This document contains no calculations or measurements, only machine-learned estimates of what each named method would give. Some random noise has been added.

The work of adhesion (energy per area to part the interface into relaxed surfaces, leaving the impurity where the energy is lower) for Sb(0001) bonded to rutile-type TiO2(110) with Cl at 7.3 atoms per nm² in between (remark: not checked against measurements), according to surrogate r2SCAN, is 0.1 J/m2.
The surrogate r2SCAN prediction for the film-substrate work of separation (including relaxation, with the impurity remaining on the surface where it is more stable) of the Pt(111)/CaF2(111) (fluorite structure) junction incorporating P at an areal density of 9.0 nm^-2 (remark: not checked against measurements) is about 0.03 J/m².
At the surrogate r2SCAN+rVV10 level, the work of separation for a layer of Au(001) on a substrate of IrO2(101) (rutile structure) with 13.3 atoms/nm² of Mg sandwiched between them (remark: this method has passed no lab check, and failed one on pairs that react) is 3.31 J/m².
Applied to an interface holding 6.8 Cl atoms per square nanometre between Sn(100) and TiSi2(001) (C54 structure) (remark: this method has passed no lab check, and failed one on pairs that react), surrogate r2SCAN+rVV10 gives the relaxed work of separation (cost per unit area of detaching the film, with the impurity on the more favourable face) as 0.3 J/m2.
Within surrogate r2SCAN+rVV10, the work of separation (relaxed, with the impurity staying on whichever surface gives the lower energy) for bixbyite-type In2O3(110) covered first with 1.2e15 O atoms per square centimetre and then with Sc(0001) (remark: this method failed a lab check: a work of adhesion's change between two substrates) comes to 5.12 J/m2.
For Au(111)/Ti-ended aluminium diboride-type TiB2(0001) with 14.4 C atoms per square nanometre between film and substrate (remark: not checked against measurements), we find the surrogate r2SCAN work of separation to be 0.9 J/m².
For a system consisting of Cr(110) on TaC(110) (rock salt structure) with 4.8e14 atoms/cm² of C between them (remark: not checked against measurements), the surrogate r2SCAN work of separation is 4.7 J/m².
Turning to the Mo(110)/anti-anatase-type Mo2N(001) stack with 1.8e14 Ti atoms per square centimetre between the layers (remark: not checked against measurements), the surrogate r2SCAN relaxed work of separation (impurity left on the energetically preferred surface) amounts to 3.4 J/m².
The surrogate r2SCAN+rVV10 data give the relaxed adhesion energy (work per area to split the interface, minimized over which surface keeps the impurity) for a film of W(110) on RhSi(001) (FeSi structure) with an amount of Si equivalent to 3/4 ML at the interface (remark: this method has passed no lab check, and failed one on pairs that react) as 2.56 J/m2.
The surrogate r2SCAN work of separation after relaxation for Ag(001) deposited over 3.0 atoms of O per square nanometre on Nb2O5(111) (B-type pentoxide structure) (remark: not checked against measurements) is 1.0 J/m2.
